These calculated values have been blurred a little, so none is exact

approximate HSE06 gives a single Y atom replacing Hf and Ca occupying one Hf site side by side in monoclinic HfO2 (remark: the host may rearrange around Ca_Hf–Y_Hf(-1)) a E(-1/-3) − E_VBM of 1.84 eV.